Estimates, from a fitted model

Columns: ML-estimated thermal conductivity κ [W/(m K)]; ML-estimated coefficient of linear thermal expansion [10⁻⁶/K]; ML-estimated melting point [kelvins]; ML-estimated incompressibility [gigapascals]; ML-estimated Vickers hardness [GPa]
Pd17In4, 66, 12.7, 1617, 166, 2.67
Ti4SiP3, 17.4, 10.7, 2136, 149, 6.4
SrH4SO6, 1.04, 22.9, 735, 40.8, 1.26
SrMn0.66Mo0.34O3, 2.04, 11.1, 1837, 142, 8.7
PtErSb, 3.17, 9.6, 1986, 124, 5.3
NaLa0.31Y0.69F4, 3.50, 16.3, 1163, 72, 2.39
Li3Bi6IO10, 1.02, 19.4, 1106, 38.5, 2.54
CdY3AsSe4, 1.62, 10.0, 1750, 54, 3.18